Predictions of a model fitted to DFT (not first-principles results)

At the ML-r2SCAN+rVV10 with HSE06 band edges level, the Fm-3m YN(100)/Fdd2 Sr3As4(110) heterojunction shows a VBO (YN − Sr3As4) of -0.29 eV.
According to ML-r2SCAN+rVV10 with HSE06 band edges, the Cmc21 Sr2Nb2O7(010)/F-43m InSb(110) heterojunction has a VBO (Sr2Nb2O7 − InSb) of -3.50 eV.